# Predictions of a model fitted to DFT for possibly hypothetical materials (not first-principles results)

ML-DFT (r2SCAN) gives rhombohedral Co2V8Si (space group No. 166) an incompressibility of 204 GPa.
ML-HSE06, on the structure from r2SCAN gives orthorhombic Sc3O4Cl (space group No. 63) a HSE06 electronic dielectric constant of 3.57.
ML-DFT (r2SCAN) gives the (010) face of orthorhombic CuBa2Te3 (space group No. 63) a surface formation energy of 0.26 J m-2.
ML-DFT (r2SCAN) gives Ti10Si5GeO32 (space group Pm) a high-frequency dielectric constant ε∞ (r2SCAN) of 4.49.
ML-RPBE predicts that the (201) face of monoclinic Ga3AuSc4 (space group No. 6) has a *CO adsorption energy ΔE from RPBE of -1.52 eV.
ML-PBEsol with spin–orbit coupling gives tetragonal NiPa2 (space group No. 140) an electrical resistivity at 300 K of 59 uOhm cm.
ML-DFT (r2SCAN) predicts that tetragonal Re2Fe9Ga2HoC4 (space group No. 129) has an incompressibility of 180 GPa.
ML-DFT (r2SCAN) predicts that La2Rh3AgAs4 (space group P-4m2) has an incompressibility of 127 GPa.